Every entry in this file is a machine-learned estimate of what the listed functional would return, not a calculated or measured result. Some random noise has been added.

For the Zn_Cu–Ga_Cu pair in cuprous oxide (Pn3̄m), the surrogate HSE06 association energy (positive means attraction) for neutral defects is 1.0 eV.
The surrogate r2SCAN+rVV10 prediction for the relaxed work of adhesion of RuAl(110) bonded to SrHfO3(001) (orthorhombic perovskite structure) with aluminum at 3/4 monolayer coverage in between (remark: this method failed a lab check: a work of adhesion's change between two substrates) is 1.8 J m-2.
With surrogate HSE06, the binding energy (positive if they attract) (between neutral defects) for a nearest-neighbor As<sub>Al</sub>–Fe<sub>i</sub> pair in corundum (aluminum(III) oxide) is 1.10 eV.
According to surrogate r2SCAN+rVV10, the interfacial work of separation for Zn(0001) on TaB(111) (CrB structure) with 1/2 ML of carbon between them (remark: this method has passed no lab check, and failed one on pairs that react) equals 1.3 J m-2.
As for an adsorbed titanium atom immediately neighbouring an added sulfur atom on top of the layer in 1L MoSe2, the binding energy (cost of moving the two defects far apart, all species neutral) with surrogate HSE06 comes out at 2.8 eV.
System: the Zr-O pair (Zr_{Si}–O_{i}) in zinc-blende SiGe (F-43m, #216, atomically ordered alloy); functional: surrogate HSE06; binding energy (positive if they attract) (between neutral defects): 1.22 eV.
The entry for a defect pair in 1L MoS2 with niobium on the Mo sublattice next to carbon occupying one Mo site records the surrogate HSE06 neutral complex binding energy as 0.70 eV.
Based on surrogate HSE06, the binding energy for neutral defects (energy released on pairing) for the P-Nb pair (P(O)–Nb(i)) in anatase titania (No. 141) is estimated at 2.62 eV.
The surrogate HSE06 prediction for the total binding energy of a vacancy with two Al and two B on neighbouring lattice sites in diamond-cubic Ge (Fd-3m) (remark: all defects neutral) is 0.8 eV.
In surrogate HSE06, the binding energy of the complex for neutral pair from neutral constituents (positive if bound) associated with interstitial B next to interstitial S in zinc-blende InP (F-43m) is 1.45 eV.
With the surrogate r²SCAN functional, the dopant segregation energy (best interface site relative to the semiconductor interior, negative if the interface is preferred) for a single bismuth atom replacing Si at the buried interface of Hf5Si3-covered Si(111) (remark: an idealized interface) works out to -0.4 eV.
Our surrogate r²SCAN estimate of the segregation energy (negative when the best interface site is more stable than a site inside the semiconductor) for beryllium on a host lattice site where GdSi (FeB type) meets Ge(110) (remark: an idealized interface) is -1.1 eV.
What does surrogate HSE06 give for the association energy for neutral defects (positive means attraction) of a defect pair of a Li-on-Si substitution and an Au-on-Ge substitution in zinc-blende Si0.5Ge0.5 (F-43m, cubic, an ordered alloy)? about 0.9 eV.
We consider zirconium at an interstitial site located at the Si(110)/Hf2Ga3 boundary (remark: an idealized interface), for which the surrogate r²SCAN interface segregation energy is -3.7 eV.
Method: surrogate r²SCAN; property: interfacial segregation energy; structure: the sulfur-on-Si substitution at an interface site in the Sc/SiGe(110) stack (remark: an idealized interface); value: -3.4 eV.
Based on surrogate r²SCAN, the segregation energy (final minus initial energy as the dopant leaves the semiconductor interior for the best interface site) for arsenic substituting for Si at the buried interface of Nb-covered Si(100) (remark: an idealized interface) is estimated at -1.0 eV.
Result for a single nickel interstitial placed at the Al-on-Si(111) interface (remark: an idealized interface), surrogate r²SCAN level, segregation energy: -1.6 eV.
Surrogate HSE06 | a Cr_Si-Ag_Ge pair in zinc-blende Si0.5Ge0.5 (ordered alloy structure) | binding energy E_b (neutral defects, energy cost of separating the pair) | 0.5 eV
